rhombohedral cadmium chloride (0001)/tetragonal xenon difluoride (110) stack by ML-r²SCAN+rVV10 with HSE06 band edges -> VBO (CdCl2 relative to XeF2) -0.76 eV
tetragonal cadmium diarsenide (100)/cubic germanium(100) stack by ML-r²SCAN+rVV10 with HSE06 band edges -> VBO (CdAs2 relative to Ge) -0.74 eV
Fm-3m PbSe(110) on R-3m Sb2Te2Se(0001), fit 2 by ML-r²SCAN+rVV10 with HSE06 band edges -> VBO (PbSe relative to Sb2Te2Se) 0.12 eV
cubic calcium fluoride (111)/cubic strontium titanate (110) stack by ML-r²SCAN+rVV10 with HSE06 band edges -> VBO (CaF2 relative to SrTiO3) -2.92 eV
I4/mmm Rb2HgO2(001) on I-42d CuGaS2(101) by ML-r²SCAN+rVV10 with HSE06 band edges -> VBO (Rb2HgO2 relative to CuGaS2) 1.41 eV
rhombohedral Bi2Te2Se(0001)/orthorhombic barium zinc oxysulfide (010) stack by ML-r²SCAN+rVV10 with HSE06 band edges -> VBO (Bi2Te2Se relative to BaZnOS) 0.85 eV
cubic indium phosphide (110)/cubic cesium tellurium chloride (110) stack by ML-r²SCAN+rVV10 with HSE06 band edges -> VBO (InP relative to Cs2TeCl6) 1.96 eV
cubic sodium hydride (100)/tetragonal BST50(110) [perovskite (100)] stack by ML-r²SCAN+rVV10 with HSE06 band edges -> VBO (NaH relative to BaSrTi2O6) 0.90 eV
rhombohedral calcium carbonate (10-14)/cubic germanium telluride (110) stack, fit 2 by ML-r²SCAN+rVV10 with HSE06 band edges -> VBO (CaCO3 relative to GeTe) -3.51 eV
orthorhombic LaAsTe(100)/rhombohedral gallium oxide (10-11) stack, fit 3 by ML-r²SCAN+rVV10 with HSE06 band edges -> VBO (LaAsTe relative to Ga2O3) 4.27 eV
P-3m1 HfS2(0001) on P42/mnm MgF2(100) by ML-r²SCAN+rVV10 with HSE06 band edges -> VBO (HfS2 relative to MgF2) 4.71 eV
P-43m Cu3TaTe4(110) on P4/nmm SnO(001) by ML-r²SCAN+rVV10 with HSE06 band edges -> VBO (Cu3TaTe4 relative to SnO) -0.15 eV
Cmce P(010) on I-42d CuInSe2(103) by ML-r²SCAN+rVV10 with HSE06 band edges -> VBO (P relative to CuInSe2) 0.64 eV
tetragonal zinc fluoride (110)/orthorhombic lanthanum ferrite (001) stack, fit 2 by ML-r²SCAN+rVV10 with HSE06 band edges -> VBO (ZnF2 relative to LaFeO3) -2.27 eV
trigonal selenium(10-10)/rhombohedral ferric oxide (10-11) stack by ML-r²SCAN+rVV10 with HSE06 band edges -> VBO (Se relative to Fe2O3) 1.30 eV
tetragonal PZT 50/50 (110) [perovskite (100)]/trigonal tin disulfide (0001) stack by ML-r²SCAN+rVV10 with HSE06 band edges -> VBO (Pb2ZrTiO6 relative to SnS2) 1.49 eV